formula & space group & method & lowest plasma frequency [eV] \\
\hline
Ba₂SrSnGe₂Pd₆ & Pm & ML-r2SCAN & 1.79 \\